Estimates, from a fitted model

compound | ML-estimated modulus of compression [gigapascals]
Li3Mn6H10C9 47
GdCuS3 70
Pr6Zn43W4 intermetallic [#193] 90
Cd0.2Pb0.8Se0.937S0.059 50
Mn5Si0.8P0.2Al2 120
SrBr2O6 32
potassium europium nickel chloride K3EuNiCl8 21
manganese gallium boride Mn2Ga2B 110
Ti2Cr15Ge12 130
Co3P2S8 36
InCoTeO6 170
RhRb3 intermetallic 6.5
Ta2AsC [#194] 260
PrV5 intermetallic 100
aluminum phosphide Al6P 80
MnTe0.5O0.5 50